Rough figures, taken from calculations and perturbed at random

2H-WSe2, N_Se–Va_Se by approximate HSE06 → (0/-) acceptor level below the conduction band 0.95 eV